Please note that all values here are machine-learned estimates of the indicated method's results, not actual calculations or measurements. Some random noise has been added.

Q: What is the ML-r2SCAN+rVV10 work of separation for the Au(111)/KCl(001) interface after the addition of 6.0 Cl atoms per square nanometre (remark: this method failed a lab check: a work of adhesion's change between two substrates)? A: 0.6 J/m^2.
In the case of the Li interstitial at the junction of YGe (CrB type) and Si(110) (remark: an idealized interface), the interface segregation energy (lowest-energy interface site minus semiconductor bulk site) from ML-DFT-r2SCAN is -0.35 eV.
ML-DFT-r2SCAN | Se on the Ge sublattice located at the Ge(111)/ZrGe2 boundary (remark: an idealized interface) | solute segregation energy (energy with the dopant at its preferred interface site less that with it in the semiconductor) | about -2.9 eV
For reference, the ML-DFT-HSE06 complex binding energy for neutral pair from neutral constituents (> 0 is attractive) for the Pt-B pair (Pt$_{\mathrm{Zr}}$–B$_{\mathrm{i}}$) in zircon-type ZrSiO$_{4}$ is 7.4 eV.
Next is an interstitial Zn atom at the interface of Ge(001) with an overlayer of a-Ti0.8Zr0.2O2 (remark: an idealized interface; a learned potential made the glass), where ML-DFT-r2SCAN puts the best-site segregation energy at about -2.50 eV.
ML-DFT-r2SCAN segregation energy (best interface site versus semiconductor bulk, negative values favour pile-up) for Sc at an interstitial site at the buried interface of BaSi-covered Si(001) (remark: an idealized interface): -2.05 eV.
For reference, the ML-DFT-r2SCAN segregation energy per dopant atom for the Mg-on-Si substitution where Hf (hcp) meets SiGe(001) (remark: an idealized interface) is -2.7 eV.
The table lists the ML-DFT-HSE06 interstitial trapping energy for the complex formed when an interstitial Au atom joins a single ZnV defect in Si (elemental silicon) (remark: all defects neutral) as 5.2 eV.
With exchange and correlation described by ML-DFT-HSE06, the pair stabilization energy (energy saved by combining two neutral defects into a neutral complex) for the nearest-neighbour pair of an added Ru atom on top of the layer and the Ru-on-W substitution in ML WSe2 is 2.6 eV.
Here the pair binding energy for neutral defects (energy released on pairing) for the Al_B–Nb_i center in BN (F-43m) is given by ML-DFT-HSE06 as 0.4 eV.
With the ML-DFT-r2SCAN functional, the minimum segregation energy (interface minus semiconductor interior, at the most favourable site) for Al occupying one Ge site at the interface of Ge(110) with an overlayer of PtSi (remark: an idealized interface) works out to -1.80 eV.
